Machine-learning estimates, not calculations

HfSi (001) (Pnma) on Pd₃Te₂ (021) (Cmcm) by ML-estimated r²SCAN+rVV10 → work of separation 2.55 J/m²
Ce (001)/BaSO₄ (100) by ML-estimated r²SCAN+rVV10 (remark: this method failed a lab check: a work of adhesion's change between two substrates) → work of separation 0.89 J/m²
NiAl (110) (Pm3̄m) on SrSn (111) (Cmcm) by ML-estimated r²SCAN+rVV10 → work of separation 1.55 J/m²
F-43m TiNiSn(110) on F-43m CdS(110) by ML-estimated r²SCAN+rVV10 → work of separation 2.08 J/m²
YbIn (100) (Pm3̄m) on Ag (100) (Fm3̄m) by ML-estimated r²SCAN+rVV10 → work of separation 2.1 J/m²
LaOF (001) (P4/nmm) on FeSe₂ (101) (Pnnm) by ML-estimated r²SCAN+rVV10 → work of separation 1.08 J/m²
TbHg (100) (Pm3̄m) on MgO (100) (Fm3̄m) by ML-estimated r²SCAN+rVV10 (remark: this method failed a lab check: work of separation) → work of separation 0.85 J/m²
AlInN₂ (100) (Pmc2₁) [wurtzite (11-20)] on CaF₂ (110) (Fm3̄m) by ML-estimated r²SCAN+rVV10 → work of separation 1.23 J/m²
I4/mmm SrO2(001) on Pnma Ca2Ge(001) by ML-estimated r²SCAN+rVV10 → work of separation 1.62 J/m²
KBr (100) (Fm3̄m) on LaSF (001) (P4/nmm) by ML-estimated r²SCAN+rVV10 → work of separation 0.24 J/m²
Th (111) (Fm3̄m) on MgAu (111) (Pm3̄m) by ML-estimated r²SCAN+rVV10 → work of separation 2.46 J/m²
NbB₂ (0001) (P6/mmm) on Sb (0001) (R3̄m) by ML-estimated r²SCAN+rVV10 → work of separation 2.07 J/m²
P42/mnm RuO2(110) on P4/mmm CoPt(100) by ML-estimated r²SCAN+rVV10 → work of separation 2.46 J/m²
Dy (0001) (P6₃/mmc) on VP (101̄0) (P6₃/mmc) by ML-estimated r²SCAN+rVV10 → work of separation 3.21 J/m²
HoMg (100) (Pm3̄m) on Sr₃Sn₂O₇ (100) (Cmcm) by ML-estimated r²SCAN+rVV10 (remark: this method failed a lab check: work of separation) → work of separation 1.72 J/m²
Pnnm CrB4(100) on P4/mmm TaRu(110) by ML-estimated r²SCAN+rVV10 → work of separation 6.3 J/m²
YSi₂ (101) (I4₁/amd) on NbIr₃ (100) (Pm3̄m) by ML-estimated r²SCAN+rVV10 → work of separation 5.01 J/m²
CuAu₃ (110) (Pm3̄m) on GdScO₃ (100) (Pnma) by ML-estimated r²SCAN+rVV10 (remark: this method failed a lab check: work of separation) → work of separation 1.61 J/m²
Hf₃Si₂ (100) (P4/mbm) on CuSe₂ (010) (Pnnm) by ML-estimated r²SCAN+rVV10 → work of separation 3.68 J/m²
Pa (110) (I4/mmm) on PtSn (101̄0) (P6₃/mmc) by ML-estimated r²SCAN+rVV10 → work of separation 3.08 J/m²
Au (111) (Fm3̄m) on Ru₄Si₃ (001) (Pnma) by ML-estimated r²SCAN+rVV10 → work of separation 2.91 J/m²
BaTiO₃ (110) (P4mm) on ZrGeTe₄ (010) (Cmc2₁) by ML-estimated r²SCAN+rVV10 → work of separation 0.41 J/m²
CaO₂ (001) (I4/mmm) on ZnSiN₂ (010) (Pna2₁) by ML-estimated r²SCAN+rVV10 → work of separation 0.86 J/m²
V₃B₄ (001) (Immm) on Au (111) (Fm3̄m) by ML-estimated r²SCAN+rVV10 → work of separation 3.51 J/m²
WS₂ (0001) (P6₃/mmc) on SnWO₄ (010) (Pnna) by ML-estimated r²SCAN+rVV10 → work of separation 0.19 J/m²
RuAl (100) (Pm3̄m) on Al (100) (Fm3̄m) by ML-estimated r²SCAN+rVV10 → work of separation 5.66 J/m²
Pnma NiGe(001) on Pm-3m HfIr3(100) by ML-estimated r²SCAN+rVV10 → work of separation 4.12 J/m²
Ti₂InN (0001) (P6₃/mmc) on B₆P (0001) (R3̄m) by ML-estimated r²SCAN+rVV10 (remark: this method failed a lab check: work of separation) → work of separation 5.84 J/m²
NbB₂ (101̄1) (P6/mmm) on Ni₃N (101̄1) (P6₃22) by ML-estimated r²SCAN+rVV10 → work of separation 4.45 J/m²
Pt(001) on NaF(001) (rock salt structure) by ML-estimated r²SCAN+rVV10 (remark: this method failed a lab check: a work of adhesion's change between two substrates) → work of separation 0.45 J/m²
CaTi₂O₄ (001) (Cmcm) on ScAlO₃ (100) (Pnma) by ML-estimated r²SCAN+rVV10 (remark: this method failed a lab check: work of separation) → work of separation 1.59 J/m²
Zn (0001)/Sb₂O₃ (100) by ML-estimated r²SCAN+rVV10 (remark: this method failed a lab check: a work of adhesion's change between two substrates) → work of separation 0.19 J/m²